Nb3Cr2Mn7 in R-3m, (0001) surface
functional: ML-r2SCAN
isotropic surface stress f (tensile positive): 0.24 N/m